Machine-learning estimates, not calculations

At the ML-r²SCAN+rVV10 level, a Nb5Te4(110)/SrMg2Bi2(10-11) stack (remark: this method failed a lab check: work of separation) shows a work of interfacial separation of 0.4 J m-2.
At the ML-r²SCAN+rVV10 level, a Ti2InN(0001)/rhombohedral Al2O3(11-23) stack (remark: this method failed a lab check: work of separation) shows a work of interfacial separation of 2.51 J m-2.